Estimated by a model fitted to DFT

compound & functional & remark & result \\
\hline
Fm3̄m Li₂S(110) on top of F4̄3m TbNiSb(110) & surrogate r2SCAN+rVV10 & - & interface separation energy 0.8 J/m2 \\
R-3m PtCoO2(01-12) on Fd-3m ZnGa2O4(100) & surrogate r2SCAN+rVV10 & this method failed a lab check: work of separation & interface separation energy 2.12 J/m2 \\
P6₃/mmc CaIn₂P₂(101̄2) on top of I4/mmm Sr₃Ti₂O₇(001) & surrogate r2SCAN+rVV10 & - & interface separation energy 0.99 J/m2 \\
Im3̄m Fe(110) on top of I4₁/amd Mg₂NF(101) & surrogate r2SCAN+rVV10 & this method failed a lab check: work of separation & interface separation energy 0.96 J/m2 \\
Fd3̄m HfW₂(100) on top of Pm3̄m YPd₃(100) & surrogate r2SCAN+rVV10 & - & interface separation energy 4.7 J/m2 \\
I4̄3m Pd₁₆S₇(110) on top of P4₂/nmc HgI₂(001) & surrogate r2SCAN+rVV10 & this method failed a lab check: work of separation & interface separation energy 1.15 J/m2 \\
P4₁2₁2 MgAs₄(101) on top of P6₃mc ZnO(101̄0) & surrogate r2SCAN+rVV10 & - & interface separation energy 1.21 J/m2 \\
Fm3̄m Co(110) on top of F4̄3m ZnSe(110) & surrogate r2SCAN+rVV10 & this method failed a lab check: work of separation & interface separation energy 1.59 J/m2 \\
Pmmn Cu₃Ge(001) on top of I4₁/amd Sn(110) & surrogate r2SCAN+rVV10 & - & interface separation energy 1.68 J/m2 \\
Pbcn Mo₂C(101) on top of R3̄m PdCoO₂(011̄2) & surrogate r2SCAN+rVV10 & - & interface separation energy 2.97 J/m2 \\
Fe(110) coating on Li₂SiO₃(100) & surrogate r2SCAN+rVV10 & this method failed a lab check: a work of adhesion's change between two substrates & work of interfacial separation per unit area 0.73 J/m2 \\
P4/nmm SmSF(001) on I-4 ZnGa2Se4(100) & surrogate r2SCAN+rVV10 & - & interface separation energy 0.35 J/m2 \\
P4₂/mnm TiO₂(110) on top of R3̄m KDyS₂(0001) & surrogate r2SCAN+rVV10 & - & interface separation energy 0.34 J/m2 \\
Ga(010) coating on SrHfO₃(001) & surrogate r2SCAN+rVV10 & this method failed a lab check: a work of adhesion's change between two substrates & work of interfacial separation per unit area 1.18 J/m2 \\
P63/mmc Nb2GaC(0001) on Pm-3m RuAl(100) & surrogate r2SCAN+rVV10 & - & interface separation energy 6.14 J/m2 \\
I4/mmm Pt₂Si(100) on top of Fd3̄m YRh₂(100) & surrogate r2SCAN+rVV10 & - & interface separation energy 3.37 J/m2 \\
C2/c Nb₂O₅(100) on top of P3₁21 GaPO₄(101̄0) & surrogate r2SCAN+rVV10 & - & interface separation energy 1.02 J/m2 \\
Pm3̄m LaMg(100) on top of Pm3̄m VRh₃(100) & surrogate r2SCAN+rVV10 & - & interface separation energy 3.74 J/m2 \\
P4₂/n Nb₃Si(100) on top of P6̄m2 WC(101̄0) & surrogate r2SCAN+rVV10 & - & interface separation energy 4.17 J/m2 \\
Na(110) coating on CaMoO₄(112) & surrogate r2SCAN+rVV10 & this method failed a lab check: a work of adhesion's change between two substrates & work of interfacial separation per unit area 0.71 J/m2 \\
Fm3̄m PtIn₂(110) on top of Ibam Ba₂ZnAs₂(010) & surrogate r2SCAN+rVV10 & this method failed a lab check: work of separation & interface separation energy 0.87 J/m2 \\
P4/mmm CuAu(101) on top of P6̄2m TaN(101̄0) & surrogate r2SCAN+rVV10 & - & interface separation energy 2.94 J/m2 \\
TiN(001) coating on YOF(0001) & surrogate r2SCAN+rVV10 & this method failed a lab check: a work of adhesion's change between two substrates & work of interfacial separation per unit area 0.57 J/m2 \\
Immm Nb₃B₄(001) on top of Fm3̄m YPo(100) & surrogate r2SCAN+rVV10 & - & interface separation energy 2.13 J/m2 \\